Neural-network predictions:

Task: estimate the ML-DFT-r2SCAN result for ordered Hf0.5Ti0.5O2 (space group P2_1/c).
Answer: m_h* 2.0 m_0

Q: What does ML-r²SCAN+rVV10 give for AuBr6I2Tl (space group P-1)?
A: The m_h* is 1.7 m_0.

Task: estimate the ML-DFT-r2SCAN result for C12H12N2O3 (space group P-1).
Answer: m_h* 8 m_0

Task: estimate the ML-r²SCAN+rVV10 result for RbAlSb2S7 (space group C2).
Answer: m_h* 1.8 m_0

Task: estimate the ML-r²SCAN+rVV10 result for AsK5O (space group Immm).
Answer: m_h* 2.3 m_0

Task: estimate the ML-r²SCAN+rVV10 result for C16H26Se2S2 (space group P-4m2).
Answer: m_h* 5 m_0

Q: What does ML-DFT-r2SCAN give for CaN3Nb (space group P-1)?
A: The m_h* is 1.5 m_0.

Task: estimate the ML-DFT-r2SCAN result for Cu4P10Pb (space group R3m).
Answer: m_h* 0.6 m_0

Task: estimate the ML-DFT-r2SCAN result for CaMgPO3N (space group Pnma).
Answer: m_h* 2.0 m_0

Q: What does ML-r²SCAN+rVV10 give for GePtS4 (space group C2/m)?
A: The m_h* is 0.9 m_0.

Q: What does ML-DFT-r2SCAN give for Cs2Cu3F12Ni2 (space group P2_13)?
A: The m_h* is 22 m_0.

Task: estimate the ML-DFT-r2SCAN result for Mo8Na2O32Sr3Te2 (space group C2/c).
Answer: m_h* 12 m_0

Q: What does ML-r²SCAN+rVV10 give for C15H10F2O2 (space group P-1)?
A: The m_h* is 9 m_0.

Q: What does ML-r²SCAN+rVV10 give for Cs2P2S6 (space group P1)?
A: The m_h* is 3.1 m_0.

Task: estimate the ML-r²SCAN+rVV10 result for Br5In4Rb (space group I4/m).
Answer: m_h* 0.5 m_0

Q: What does ML-r²SCAN+rVV10 give for F12Hg3O4Pu2Zn3 (space group Cm)?
A: The m_h* is 7 m_0.